Properties predicted by machine learning for real and hypothetical materials (not simulated directly).

When the interface of AlAsP (P fraction 0.1875) with Al₀.₁₈₇₅Ga₀.₈₁₂₅As₀.₂₅P₀.₇₅ grown on InP(001) is calculated with ML-HSE06 + SOC (remark: this method failed a lab check), the CBM of Al₀.₁₈₇₅Ga₀.₈₁₂₅As₀.₂₅P₀.₇₅ relative to AlAs₀.₈₁₂₅P₀.₁₈₇₅ is -0.04 eV.
We ran ML-r2SCAN+rVV10 with HSE06 band edges on single-layer ZrS₃ contacted by Pd(100) (remark: this method failed a lab check) and found that its n-type SBH is 0.46 eV.
We ran ML-r2SCAN+U and HSE06 on Ba2MnPuO6 in Fm-3m and found that its low-frequency dielectric constant is 26.0.
We ran ML-r2SCAN on Cs₂AgF₃ in C2/c and found that its effective mass of holes is 8.6 m0.
When a (001)-oriented surface of Ca₃Zn₈Ni₃Pt₁₀ in P4/mmm is calculated with ML-r2SCAN, the r²SCAN adsorption energy of S is -2.00 eV.
We ran ML-r2SCAN on GaOF in P2₁/c (temperature: 300) and found that its isotopically pure average lattice thermal conductivity at 300 K (r2SCAN, BTE) is 6.3 W/m·K.
When YNi₄P₃ in P4/mmm is calculated with ML-r2SCAN, the estimated bandgap is 0.00 eV.
When a (010)-oriented surface of PbPtPd in Pca2₁ is calculated with ML-r2SCAN+rVV10, the surface energy is 1.15 J/m².
When Sc(0001) on B2O3(01−11) (trigonal boria structure) is calculated with ML-r2SCAN+rVV10 (remark: this method failed a lab check), the work of separation is 1.46 J/m².
When a (112)-oriented surface of SrAg₂Al₂ in I4/mmm is calculated with ML-r2SCAN, the WF is 3.61 eV.
When the interface of β-Al₀.₇₅In₀.₂₅GaO₃ with β-Al₀.₂₅In₀.₅Ga₁.₂₅O₃ grown on β-Al₀.₂₅Ga₁.₇₅O₃(010) is calculated with an ML model of a dielectric-dependent hybrid + SOC (remark: this method failed a lab check), the VBM of β-Al₀.₇₅In₀.₂₅GaO₃ relative to β-Al₀.₂₅In₀.₅Ga₁.₂₅O₃ is -0.14 eV.
When the (310) surface of Zr2Al in I4/mcm is calculated with ML-PBEsol, the surface energy is 1.92 J/m².